Rough figures, taken from calculations and perturbed at random

{"formula": "wurtzite AlN", "sg": "P63mc", "case": "C on N's site next to Ti on Al's site", "xc": "approximate HSE", "remark": "C_N–Ti_Al(+4) may not be converged", "pairing energy (positive = bound) for C(N)³⁺ + Ti(Al)⁺ → (C(N)–Ti(Al))⁴⁺ [eV]": -0.59}
{"formula": "orthorhombic HfO2 (hafnium oxide)", "sg": "#29", "case": "Ta(Hf)-La(Hf) complex", "xc": "approximate HSE", "pairing energy (positive = bound) for La(Hf)⁻ + Ta(Hf)²⁻ → (La(Hf)–Ta(Hf))³⁻ [eV]": 0.45}